Estimated by a model fitted to DFT

Interstitial Cr next to interstitial Li in monoclinic HfO2 was studied in estimated HSE06 (remark: shallow levels aren't counted), where its +2/+1 level, VBM-referenced equals 3.44 eV.